Machine-learning estimates, not calculations

ZrO2 [P42/nmc], Pd migration by the interstitial mechanism, tetragonal, charge +2 by ML-HSE06 => long-range migration barrier 2.24 eV